1. C24H24At2Se2Si2 (P-1, No. 2): ML-r2SCAN+rVV10 predicted SOC-corrected band gap 1.7 eV
2. TaKS6 (Cc, No. 9): ML-r2SCAN shifted to the HSE06 gap real part of the complex refractive index at 589 nm 2.6
3. Be4Cu2PtIr (P4/mmm, No. 123): ML-r²SCAN atomization energy per atom with SOC 4.8 eV per atom
4. Bi2Ca (Cmcm, No. 63): ML-r²SCAN √⟨v_F²⟩ 10 ×10⁵ m/s
5. K21Na7Cu14Sn14Sb2Ru (Pm, No. 6): ML-r2SCAN with spin–orbit coupling conduction band spin-splitting energy 0 meV
6. Au2Rh3Ca8 (Cmmm, No. 65): ML-r²SCAN N(EF) 0.37 per eV per atom
7. Ir5Co2Ge (Amm2, No. 38): ML-r²SCAN elastic stiffness constant C13 186 GPa
8. Ni7Pd12RuPt4 (Pm): ML-r²SCAN shear sound velocity 2.4 km s⁻¹
9. C6H8I2F3N3 (P2_1/m, No. 11): ML-r2SCAN+rVV10 cell volume per atom 12 Å³/atom
10. In2NbV3 (P4/mmm, No. 123): ML-r²SCAN Young's modulus 164 GPa
11. Co2ScGd6BaSi3Ge (I-4m2, No. 119): ML-r²SCAN C_abs/V of a small sphere in water (700–1350 nm) 5.3 μm²/μm³
12. FeCoPd (P63/mmc): ML-r²SCAN ρ0λ product 12 ×10⁻¹⁶ Ω m²
13. BaSr3Ti2Si2Ir4 (P4mm, No. 99): ML-r²SCAN √⟨v_F²⟩ 3.1 ×10⁵ m/s
14. Pt2NiW (Pmmm, No. 47): ML-r²SCAN atomization energy per atom with SOC 5.8 eV per atom
15. Ba2SrF6 (Cmce): ML-r²SCAN vibrational Helmholtz free energy at 600 K -137 meV per atom
16. DyCoB2 (Pnma): ML-r²SCAN ε2 at 1 eV excluding the intraband (Drude) term 31